Ge0.7Er0.3O1.85/InAs | ML-r²SCAN with hybrid band edges (remark: a learned potential made the glass; this method failed a lab check; 4f levels left out) | conduction band offset of the insulator with respect to the semiconductor: 2.40 eV
ZrPd3/Si(110) | ML-r²SCAN with HSE06 band edges (remark: this method failed a lab check) | electron barrier height: 0.53 eV
ScSi/AlSb(110) | ML-r²SCAN | interface energy per unit area: 0.56 J m⁻²
non-crystalline boron yttrium aluminum oxide (Y/(B+Y+Al) = 0.23, Al/(B+Y+Al) = 0.17) | ML-r²SCAN with HSE06's shift (remark: a learned potential made the glass; this method failed a lab check) | predicted optical band gap (Tauc): 6.70 eV
Rb3Cu3P2 (R-3m) | ML-HSE06 | predicted energy gap: 2.07 eV
amorphous Ge18As15S67 | an ML model of a learned potential | dens.: 2.56 g/cc
Mo4MnFe3 (P-4m2), (001) surface | ML-r²SCAN | vacuum work function: 4.17 eV
crystalline Hf3Ta/Al2O3, interfacial oxygen 4.5 nm⁻² | ML-r²SCAN (remark: a learned potential made the glass) | work of separation W_sep without relaxation: 2.79 J m⁻²
β-Al0.5In0.25Ga1.25O3/β-(AlxGa1−x)2O3 (x = 0.625) heterojunction grown on β-AlIn0.25Ga0.75O3(001) | an ML model of a dielectric-dependent hybrid + SOC (remark: this method failed a lab check) | valence band offset of the first layer with respect to the second layer: 0.27 eV
NaSbO3/BiGaO3 heterojunction grown on KTaO3(001) | an ML model of a dielectric-dependent hybrid + SOC (remark: this method failed a lab check) | conduction band offset of the second layer with respect to the first layer: 1.78 eV
Cs6 Mn1 Te4 (P63mc), (10-10) surface | ML-r²SCAN | E_vac − E_VBM: 2.50 eV
Ru(0001)/MgO(100) interface | ML-r²SCAN+rVV10 (remark: this method failed a lab check) | separation work: 0.92 J m⁻²